Approximate values from a learned model.

Q: What does ML-r2SCAN with HSE06 band edges give for S-site F (F(S)) in Ag4P2S7 in C2/c (remark: further charges may be stable)?
A: The (+/0) level relative to the valence band maximum is 1.49 eV.

Q: What does ML-DD-RSH-CAM give for Gd on Ca's site in Ca5Ge3O11 in P-1 (remark: further charges may be stable; 4f levels left out)?
A: The (+/0) level relative to the valence band maximum is 6.52 eV.

Task: estimate the ML-DD-RSH-CAM result for O vacancy in SrAl2O4 in C2/m (remark: further charges may be stable).
Answer: (+/0) level relative to the valence band maximum 5.14 eV

Task: estimate the ML-r2SCAN with HSE06 band edges result for a vanadium antisite on the Bi site in BiVO4 in I41/amd (remark: further charges may be stable).
Answer: (+/0) level relative to the valence band maximum 1.83 eV

Task: estimate the ML-HSE06 hybrid DFT result for interstitial In in Bi2InO4Cl in P4/mmm (remark: further charges may be stable).
Answer: (+/0) level relative to the valence band maximum 2.46 eV

Task: estimate the ML-r2SCAN with HSE06 band edges result for Li vacancy in LiInTi2O6 in Pmc21 (remark: further charges may be stable).
Answer: (+/0) level relative to the valence band maximum 0.95 eV

Q: What does ML-r2SCAN+rVV10 with HSE06 band edges give for I-site Se (Se(I)) in TeI2 in P-3m1 (remark: further charges may be stable)?
A: The (+/0) level relative to the valence band maximum is 0.38 eV.

Task: estimate the ML-DD-RSH-CAM result for an In self-interstitial (In(i)) in InAl2Sb3 in Cc (remark: further charges may be stable).
Answer: (+/0) level relative to the valence band maximum 1.60 eV

Q: What does ML-HSE06 hybrid DFT give for an O self-interstitial (O(i)) in Ga2SeO5 in P-1 (remark: further charges may be stable)?
A: The (+/0) level relative to the valence band maximum is 1.14 eV.

Q: What does ML-DD-RSH-CAM give for Si-site C (C(Si)) in Ga2SiSe in I-42d (remark: further charges may be stable)?
A: The (+/0) level relative to the valence band maximum is 0.01 eV.

Task: estimate the ML-DD-RSH-CAM result for Tc on Ti's site in Ba3Ti2O7 in Fmm2 (remark: further charges may be stable).
Answer: (+/0) level relative to the valence band maximum 2.67 eV

Task: estimate the ML-DD-RSH-CAM result for an interstitial H atom (H(i)) in ScWN3 in R3c (remark: further charges may be stable).
Answer: (+/0) level relative to the valence band maximum 2.46 eV

Task: estimate the ML-DD-RSH-CAM result for an interstitial H atom (H(i)) in SnAs4Se7 in P-3m1 (remark: further charges may be stable).
Answer: (+/0) level relative to the valence band maximum 0.49 eV

Q: What does ML-r2SCAN+rVV10 with HSE06 band edges give for a Sb antisite on the S site (Sb(S)) in Cs3SbS3 in P213 (remark: further charges may be stable)?
A: The (+/0) level relative to the valence band maximum is 1.13 eV.

Task: estimate the ML-DD-RSH-CAM result for In-site Y (Y(In)) in Ag2InBS4 in I-4 (remark: further charges may be stable).
Answer: (+/0) level relative to the valence band maximum 0.17 eV

Task: estimate the ML-r2SCAN+rVV10 with HSE06 band edges result for an interstitial Li atom (Li(i)) in Ag2In2SeS3 in C2 (remark: further charges may be stable).
Answer: (+/0) level relative to the valence band maximum 1.35 eV